Estimates from a network trained on simulations (not first-principles results):

Formula; Space group; Functional; Result
zinc metavanadate (ZnV₂O₆); P1̄; ML-DFT-r2SCAN; ΔHf -2.33 eV/atom
Ca2PbN; R-3m; ML-DFT-r2SCAN; estimated energy band gap 0.00 eV